Surrogate-model predictions

hexagonal Ti3Al(0001)/hexagonal Zr3Al3C5(0001) interface; ML-estimated r2SCAN+rVV10; interface separation energy 3.11 J/m²
rhombohedral Mo3Te4(01-12)/cubic CuI(110) interface; ML-estimated r2SCAN+rVV10 (remark: this method failed a lab check: work of separation); interface separation energy 0.36 J/m²
hexagonal Mg(10-10)/hexagonal V2GaC(0001) interface; ML-estimated r2SCAN+rVV10; interface separation energy 2.83 J/m²
cubic NdB6(111)/cubic TmAu(110) interface; ML-estimated r2SCAN+rVV10; interface separation energy 2.18 J/m²
W(110) on HfO2(111) (baddeleyite structure); ML-estimated r2SCAN+rVV10 (remark: this method failed a lab check: a work of adhesion's change between two substrates); work of interfacial separation per unit area 1.96 J/m²
cubic SmRh(111)/trigonal Ti2O(10-10) interface; ML-estimated r2SCAN+rVV10; interface separation energy 3.97 J/m²
hexagonal Nb2AlC(0001)/cubic Co2MnSi(111) interface; ML-estimated r2SCAN+rVV10; interface separation energy 5.05 J/m²
Fmmm Rb2P3(111) on Pm-3m BaZrO3(100); ML-estimated r2SCAN+rVV10; interface separation energy 0.66 J/m²
monoclinic Pt6Si5(001)/rhombohedral ScCl3(0001) interface; ML-estimated r2SCAN+rVV10 (remark: this method failed a lab check: work of separation); interface separation energy 0.33 J/m²
orthorhombic CoGe2(110)/hexagonal Mg(10-10) interface; ML-estimated r2SCAN+rVV10; interface separation energy 1.97 J/m²
hexagonal Mg(10-11)/orthorhombic Y3Ge5(010) interface; ML-estimated r2SCAN+rVV10; interface separation energy 1.43 J/m²
orthorhombic YF3(010)/tetragonal MnO2(110) interface; ML-estimated r2SCAN+rVV10; interface separation energy 0.74 J/m²
cubic Cs2PtCl6(110)/orthorhombic Sc2Te3(001) interface; ML-estimated r2SCAN+rVV10; interface separation energy 0.27 J/m²
trigonal Ti2O(01-11)/hexagonal Sr(10-10) interface; ML-estimated r2SCAN+rVV10; interface separation energy 1.24 J/m²
rhombohedral InF3(01-12)/tetragonal Zr3GeO8(101) interface; ML-estimated r2SCAN+rVV10; interface separation energy 1.59 J/m²
Im-3m Ta(100) on Pm-3m CsCl(110); ML-estimated r2SCAN+rVV10 (remark: this method failed a lab check: work of separation); interface separation energy 0.54 J/m²
Fm-3m Ag(111) on P63/mmc PdTe(0001); ML-estimated r2SCAN+rVV10; interface separation energy 1.89 J/m²
Cu3Au(111)/CuAl2-structured W2B(101) stack; ML-estimated r2SCAN+rVV10 (remark: this method has passed no lab check, and failed one on pairs that react); work of interfacial separation per unit area 3.76 J/m²
tetragonal Ta4N5(001)/cubic NaI(100) interface; ML-estimated r2SCAN+rVV10 (remark: this method failed a lab check: work of separation); interface separation energy 0.57 J/m²
rhombohedral Ni3S2(21-31)/trigonal Mg3Sb2(10-11) interface; ML-estimated r2SCAN+rVV10 (remark: this method failed a lab check: work of separation); interface separation energy 0.66 J/m²
cubic TaN(100)/cubic TbZn(100) interface; ML-estimated r2SCAN+rVV10; interface separation energy 2.82 J/m²
P63/mmc Zr2InN(0001) on Pm-3m MgAu(111); ML-estimated r2SCAN+rVV10; interface separation energy 3.11 J/m²
P3121 BeF2(10-11) on Fm-3m LiI(100); ML-estimated r2SCAN+rVV10; interface separation energy 0.59 J/m²
CuZn(110) on TaN-ended Ta2N(10−11) (ε-Fe2N structure); ML-estimated r2SCAN+rVV10 (remark: this method has passed no lab check, and failed one on pairs that react); work of interfacial separation per unit area 2.5 J/m²
P63/mmc Ru(10-10) on P6/mmm ScB2(11-20); ML-estimated r2SCAN+rVV10; interface separation energy 4.63 J/m²
tetragonal Fe2B(001)/SiO2(110) (I-42d) interface; ML-estimated r2SCAN+rVV10 (remark: this method failed a lab check: work of separation); interface separation energy 2.25 J/m²
Fm-3m Ca(100) on P4/nmm ZrS(001); ML-estimated r2SCAN+rVV10; interface separation energy 0.9 J/m²
Pnna BiNbO4(010) on I-42d CuInSe2(103); ML-estimated r2SCAN+rVV10; interface separation energy 0.49 J/m²
Pm-3m HfRu(111) on Fd-3m LuRh2(111); ML-estimated r2SCAN+rVV10; interface separation energy 4.05 J/m²
cubic Co2MnSi(111)/orthorhombic BaAu2P4(011) interface; ML-estimated r2SCAN+rVV10 (remark: this method failed a lab check: work of separation); interface separation energy 2.61 J/m²
monoclinic CoGe(001)/tetragonal BiOF(001) interface; ML-estimated r2SCAN+rVV10 (remark: this method failed a lab check: work of separation); interface separation energy 1 J/m²
orthorhombic Ni2Ge(100)/cubic CoSi2(110) interface; ML-estimated r2SCAN+rVV10; interface separation energy 2.99 J/m²